Values estimated by a neural network

formula, symmetry, method, D(E_F) [per eV per atom]
S₇SeTi₃W, No. 160, ML-r2SCAN+rVV10, 0.249
CoGaBi, I4/m, ML-DFT-r2SCAN, 0.398
CoMn₂Ni₂PtSe₆, No. 7, ML-r2SCAN+rVV10, 0.335
YBCO6.5, No. 216, ML-DFT-r2SCAN, 0.165
TaNi3Pt4, I4/mmm, ML-DFT-r2SCAN, 0.74
CuGe₈Mg₄Sr₄Zn₇, No. 1, ML-DFT-r2SCAN, 0.209
LaRuGa, P4/nmm, ML-DFT-r2SCAN, 0.398
Li-Ga-Sn compound LiGaSn, No. 194, ML-DFT-r2SCAN, 0.227
Co-Ru-Ga compound CoRu₃Ga₄, No. 229, ML-DFT-r2SCAN, 0.616
Cu₃Ge₁₂Ni₉Se₄, No. 227, ML-DFT-r2SCAN, 0.331
Lu-In-Cr compound Lu₃InCr, No. 63, ML-DFT-r2SCAN, 0.559
Ti-Al-Sn compound Ti₅Al₂Sn, No. 140, ML-DFT-r2SCAN, 0.689
AgIn₃N₂ (silver indium nitride), No. 63, ML-r2SCAN+rVV10, 0.155
ScHfNiRh, F-43m, ML-DFT-r2SCAN, 0.708
SnRu₂Se₄ (tin ruthenium selenide), No. 7, ML-r2SCAN+rVV10, 0.139
Mg-Au-Mo compound MgAu₅Mo₆, No. 65, ML-DFT-r2SCAN, 0.540